# Machine-learning estimates for known or invented materials

Within ML-DFT (r2SCAN), AuLa$_8$Rh$_2$ (C2/m, no. 12) is found to have an atomization energy per atom of 4.63 eV per atom.

AgBrCsKTe (Pcca, no. 54) was studied in ML-r2SCAN+rVV10, where its atomization energy per atom equals 2.93 eV per atom.

Al$_5$Pd$_4$Ru (P4/mmm, no. 123) was studied in ML-DFT (r2SCAN), where its atomization energy per atom equals 4.97 eV per atom.

Al$_2$Ni$_2$ScSi (Pmmn, no. 59) was studied in ML-DFT (r2SCAN), where its atomization energy per atom equals 4.85 eV per atom.

C12Au12AgN5O5S (P-1) was studied in ML-r2SCAN+rVV10, where its atomization energy per atom equals 4.98 eV per atom.

Al$_3$Mg$_6$Rh$_{25}$Ru$_4$V$_2$ (Cm, no. 8) was studied in ML-DFT (r2SCAN), where its atomization energy per atom equals 5.20 eV per atom.

H$_{20}$O$_6$Ti$_{20}$ (P$\bar{1}$, no. 2) was studied in ML-r2SCAN+rVV10, where its atomization energy per atom equals 4.63 eV per atom.

C$_9$Th$_4$V$_7$ (Cm, no. 8) was studied in ML-DFT (r2SCAN), where its atomization energy per atom equals 6.74 eV per atom.

Al$_3$O$_7$Tl$_2$ (Cm, no. 8) was studied in ML-DFT (r2SCAN), where its atomization energy per atom equals 5.19 eV per atom.

Within ML-r2SCAN+rVV10, Cs$_5$InTe$_4$ (I222, no. 23) is found to have an atomization energy per atom of 2.78 eV per atom.

Within ML-DFT (r2SCAN), Ba$_2$CdO$_7$Si$_2$ (P$\bar{4}$2$_1$m, no. 113) is found to have an atomization energy per atom of 5.78 eV per atom.

Na$_3$Pb$_3$Sc$_2$ (P6$_3$/mcm, no. 193) was studied in ML-DFT (r2SCAN), where its atomization energy per atom equals 2.72 eV per atom.

Be$_6$Mn$_4$Pt$_{10}$RhTi (R$\bar{3}$m, no. 166) was studied in ML-DFT (r2SCAN), where its atomization energy per atom equals 5.39 eV per atom.

Hf$_3$Mg$_2$Ni (Pmmm, no. 47) was studied in ML-DFT (r2SCAN), where its atomization energy per atom equals 4.63 eV per atom.

Al$_3$La$_{12}$Y (P4/mmm, no. 123) was studied in ML-DFT (r2SCAN), where its atomization energy per atom equals 4.04 eV per atom.

Bi$_4$CuP$_4$Sn$_5$ (P4mm, no. 99) was studied in ML-r2SCAN+rVV10, where its atomization energy per atom equals 3.23 eV per atom.

Within ML-DFT (r2SCAN), SrLaNi4Si2 (P-6m2) is found to have an atomization energy per atom of 4.78 eV per atom.

Bi$_{31}$CrO$_{32}$Se$_{16}$ (Cmm2, no. 35) was studied in ML-DFT (r2SCAN), where its atomization energy per atom equals 3.60 eV per atom.

Within ML-DFT (r2SCAN), Co$_2$Ni$_4$P$_6$Sr$_3$ (I4/mmm, no. 139) is found to have an atomization energy per atom of 4.44 eV per atom.

Within ML-DFT (r2SCAN), AlSi$_3$ (P3, no. 143) is found to have an atomization energy per atom of 4.32 eV per atom.

Al$_4$Ir$_3$Pd (P4/mmm, no. 123) was studied in ML-DFT (r2SCAN), where its atomization energy per atom equals 5.96 eV per atom.

Within ML-DFT (r2SCAN), ordered SiMo$_{0.25}$W$_{0.75}$O$_4$ (P1, no. 1) is found to have an atomization energy per atom of 6.32 eV per atom.

Nb₂HfCa₂KCsO₁₀ (P2₁/c) was studied in ML-DFT (r2SCAN), where its atomization energy per atom equals 6.23 eV per atom.

C$_{11}$H$_{15}$NO (P$\bar{1}$, no. 2) was studied in ML-r2SCAN+rVV10, where its atomization energy per atom equals 4.72 eV per atom.

C$_{12}$H$_9$F$_3$N$_2$Mn (C2/c, no. 15) was studied in ML-r2SCAN+rVV10, where its atomization energy per atom equals 5.19 eV per atom.

Within ML-DFT (r2SCAN), N$_5$Nb$_2$ScZn (R$\bar{3}$m, no. 166) is found to have an atomization energy per atom of 5.73 eV per atom.

Within ML-r2SCAN+rVV10, BaGa$_3$Li$_4$Pd$_2$Pt$_2$ (R3m, no. 160) is found to have an atomization energy per atom of 3.92 eV per atom.

Within ML-DFT (r2SCAN), Ga2SbAs (I-42d) is found to have an atomization energy per atom of 3.11 eV per atom.

Within ML-DFT (r2SCAN), Pt$_2$SeTi$_5$ (I4/mcm, no. 140) is found to have an atomization energy per atom of 5.56 eV per atom.

Within ML-DFT (r2SCAN), MnScCr₂Te₆ (R3, rhombohedral) is found to have an atomization energy per atom of 3.44 eV per atom.

Zr3FrO (Pm-3m) was studied in ML-DFT (r2SCAN), where its atomization energy per atom equals 5.04 eV per atom.

Within ML-r2SCAN+rVV10, C$_7$H$_3$NO$_4$Ag (P2$_1$/c, no. 14) is found to have an atomization energy per atom of 5.33 eV per atom.